Neural-network predictions for real and hypothetical materials (not calculations):

Formula; Functional; Remark; Young's modulus [GPa]
amorphous Ta53Ti43Nb4 oxide; ML-r2SCAN+rVV10; a learned potential made the glass; 99
amorphous Co66Zn34 oxide; ML-r2SCAN+rVV10; a learned potential made the glass; 98